Q: What does ML-RPBE give for a (02-21)-oriented surface of bismuth orthoniobate (P3121)?
A: The DFT-RPBE adsorption energy E_ads of N is 2.48 eV.

Q: What does ML-r2SCAN with HSE06's shift give for amorphous Si17.7K8.9P8.5Mg1.8O63 (remark: a learned potential made the glass; this method failed a lab check)?
A: The estimated Tauc band gap is 6.81 eV.